Surrogate-model predictions for real and hypothetical materials (not simulated directly).

We ran ML-r2SCAN+rVV10 on the sodium bismuth scandium selenide Na3Bi2ScSe6 (C2/m, no. 12) and found that its electron effective mass m* is 0.73 m₀.
We ran ML-r2SCAN+rVV10 on the cesium silver bismuth chloride CsAg2BiCl6 (P2_1, no. 4) and found that its electron effective mass m* is 1.18 m₀.
We ran ML-r²SCAN on Sr2LuTi2Al4HO13 (P2, no. 3) and found that its electron effective mass m* is 11.3 m₀.
We ran ML-r2SCAN+rVV10 on Na2CuAsS4 (I-4, no. 82) and found that its electron effective mass m* is 1.22 m₀.
When the zinc titanium oxide Zn2Ti3O8 (P2_1/c, no. 14) is calculated with ML-r²SCAN, the electron effective mass m* is 2.28 m₀.
We ran ML-r2SCAN+U on NiSbF5 (P-1, no. 2) and found that its electron effective mass m* is 3.5 m₀.
We ran ML-r2SCAN+rVV10 on CsPbAsO4 (P31m, no. 157) and found that its electron effective mass m* is 0.74 m₀.
We ran ML-r²SCAN on the barium zinc tin oxide Ba3ZnSn2O6 (P-3m1, no. 164) and found that its electron effective mass m* is 0.64 m₀.
We ran ML-r2SCAN+rVV10 on C11H13BrO2 (C2, no. 5) and found that its electron effective mass m* is 5.8 m₀.
When the magnesium strontium rhodium fluoride MgSrRhF6 (C2, no. 5) is calculated with ML-r²SCAN, the electron effective mass m* is 20.6 m₀.
When BiIn2ClO8 (Cmmm, no. 65) is calculated with ML-r²SCAN, the electron effective mass m* is 0.43 m₀.
We ran ML-r2SCAN+U on CuMnCrO4 (P4122) and found that its electron effective mass m* is 1.82 m₀.
We ran ML-HSE06 with spin-orbit coupling where it matters, over all directions on CdGa2Te4 (R-3) and found that its electron effective mass m* is 0.34 m₀.
When BaGe3Se4 (Pm, no. 6) is calculated with ML-r2SCAN+rVV10, the electron effective mass m* is 0.36 m₀.
When GdPdBi (F-43m) is calculated with ML-r2SCAN+rVV10, the electron effective mass m* is 0.46 m₀.
When the manganese mercury palladium fluoride Mn3Hg2Pd6F40 (P-43m, no. 215) is calculated with ML-r²SCAN, the electron effective mass m* is 3.3 m₀.